Estimated by a model fitted to DFT

zinc-blende GaAs in F-43m, O at an interstitial site as a nearest neighbour of a single Se atom replacing As | ML-HSE06 | binding energy in the neutral charge state 0.11 eV
monoclinic HfO2 in P21/c, oxygen vacancy beside a P_O substitution | ML-predicted HSE06 | fixed-charge binding energy (q = 0) 1 eV
low quartz (SiO2), complex of a fluorine-for-oxygen substitution and the vanadium interstitial | ML-HSE06 | pairing energy (positive = bound) for F(O)^{+} + vanadium(i)^{+} → (F(O)–vanadium(i))^{2+} -0.77 eV
4H-SiC in P63mc, nearest-neighbor pair of a Be_i interstitial and boron in place of one carbon atom | ML-estimated HSE06 | Fermi-level-dependent binding energy at the conduction band's bottom 0.4 eV
zinc-blende GaSb, Cl on Sb's site next to interstitial Na | ML-predicted HSE06 | binding energy (positive if they attract) (Fermi level at the valence band's top) -0.33 eV
beta-Ga2O3 in C2/m, one Li atom in an interstitial position directly beside substitutional Cu on the Ga site | ML-estimated HSE06 | binding energy for E_F pinned at the conduction band's bottom 1.52 eV
rutile TiO2, Re on Ti's site next to interstitial H | estimated HSE06 | complex binding energy with E_F at the host's own trapped hole's level 0.04 eV
germanium, K interstitial beside a Ga_Ge substitution | surrogate HSE06 | binding energy for Ga_Ge(-1) + K_i(+1) → Ga_Ge–K_i(0) 0.42 eV
silicon, Te_Si substitution paired with a Cr interstitial | ML-HSE06 | association energy for Te_Si(+1) + Cr_i(+1) → Te_Si–Cr_i(+2) 0.17 eV
sapphire (Al2O3), nearest-neighbor pair of a Cu interstitial and Cd in place of one Al atom | estimated HSE06 | pair binding energy (Cd_Al(0) + Cu_i(+2) → Cd_Al–Cu_i(+2)) 1.17 eV
bixbyite Y2O3, nearest-neighbor pair of a Li interstitial and an extra, interstitial Li atom | ML-estimated HSE06 | defect-pair binding energy for Li_i(+1) + Li_i(+1) → Li_i–Li_i(+2) -0.19 eV
monoclinic ZrO2, nearest-neighbour configuration of Y at a site normally held by Zr and the Cu_i defect | ML-estimated HSE06 | binding energy of the -2 complex 0.05 eV
sphalerite ZnTe, Ga on Te's site next to Zr on Zn's site | ML-predicted HSE06 | energy lowering upon pairing, Ga_Te(-1) + Zr_Zn(0) → Ga_Te–Zr_Zn(-1) 0.54 eV
quartz-type GeO2, nearest-neighbour configuration of a single Al atom replacing Ge and Li at an interstitial site | ML-HSE06 | binding energy at E_F = mid-gap 1.03 eV
zinc-blende ZnS, C_S-V_S pair | surrogate HSE06 | energy lowering upon pairing, C_S(-2) + v_S(+2) → C_S–v_S(0) 1.96 eV
Hf0.5Zr0.5O2 in hafnia's polar orthorhombic form, with Hf and Zr in alternate (001) planes, Co_i-Na_i pair | ML-predicted HSE06 | binding energy of the +2 complex -0.03 eV